Surrogate-model predictions for known or invented materials:

compound & space group & method & remark & estimated band gap E$_g$ [eV] \\
\hline
monoclinic V$_2$TiNa$_3$Se$_6$ & C2/m & ML-HSE06 & - & 0.8 \\
triclinic C$_6$H$_4$BaN$_2$O$_5$ & P$\bar{1}$ & ML-HSE06 & - & 4.4 \\
Mg3Sc2Te6 & Cm & ML-HSE06 & - & 1.4 \\
P7H13BrO5 & P21/c & ML-HSE06 & - & 5.0 \\
LiAc2AgTe4 & P-4 & ML-HSE06 & - & 1.8 \\
orthorhombic SnPb$_3$AuTlRbCs & Pmn2$_1$ & ML-G0W0 with spin-orbit coupling & - & 0.5 \\
monoclinic C$_2$H$_4$N$_4$Te$_3$S & P2$_1$/c & ML-HSE06 & - & 1.6 \\
cubic ScYO$_3$ & Pm$\bar{3}$m & ML-HSE06 & - & 3.7 \\
monoclinic Ho$_3$CoO$_6$ & Cm & ML-HSE06 & 4f levels left out & 3.2 \\
monoclinic Ba$_4$SiTe$_6$ & Cc & ML-HSE06 & - & 1.8 \\
orthorhombic Np$_2$I$_7$BrO & Aea2 & ML-HSE06 & - & 0.7 \\
trigonal In$_2$O$_2$HCl & P$\bar{3}$m1 & ML-HSE06+D3 & - & 2.6 \\